compound & space group & case & method & remark & result \\
\hline
amorphous O42Al41Si17 oxide & - & - & an ML model of a learned potential & - & density 2.79 g/cm³ \\
monoclinic CaSnF4 & C2/c & (100) surface & ML-r2SCAN+U & - & ionization potential 6.01 eV \\
monoclinic Li4KBiO6 & C2 & - & ML-r2SCAN & - & electron effective mass 0.90 m_e \\
a-SnO2-Ga2O3-In2O3-ZnO (molar ratio 66.7:17.9:5.6:9.9) & - & - & ML-r2SCAN with HSE06's shift & a learned potential made the glass; this method failed a lab check & estimated Tauc gap 2.38 eV \\
RbNaGa2S4 & R-3m & (10-14) surface & ML-RPBE & - & adsorption energy of CO by RPBE -0.21 eV \\
amorphous W53Sn28Si19 oxide & - & - & ML-r2SCAN+rVV10 & a learned potential made the glass & formation energy -2.21 eV/atom \\
orthorhombic Sr2MgHfSe5 & Cmc2_1 & (110) surface, from the bulk band edges & ML-HSE06 & - & ionization potential 6.01 eV \\
hexagonal KSc12Te15 & P-62m & - & ML-r2SCAN+rVV10 & - & plasma frequency 1.96 eV \\
trigonal Rb3KMg2H8 & P-3m1 & - & ML-r2SCAN & - & electron effective mass 0.60 m_e \\
amorphous SiO2–HfO2 dielectric stack incorporating a layer of Mg–Hg–O with cation fractions of 75% Mg and 25% Hg & - & - & ML-r2SCAN & a learned potential made the glass; this method failed a lab check; the HfO2 is largely crystalline & threshold shift -0.622 V \\
orthorhombic Rb2KNaO2 & Ibam & (110) surface & ML-r2SCAN & - & ionization potential 1.75 eV \\
rhombohedral RbHf2(PO4)3 & R-3c & - & ML-r2SCAN & without LO-TO splitting & highest zone-center phonon 1225 cm-1 \\
tetragonal Rh3CrAl4 & P4/mmm & - & ML-r2SCAN & - & bulk modulus 180 GPa \\
monoclinic BeAs2 & C2/c & point defect O_As & ML-HSE06 & further charges may be stable & transition level above valence band (0/-1) 0.37 eV \\
monoclinic Ag5TaO5 & C2/m & (110) surface & ML-r2SCAN & - & surface energy 0.62 J/m2 \\
monoclinic Li3SrP2 & C2/m & - & ML-r2SCAN & - & formation energy -0.95 eV/atom \\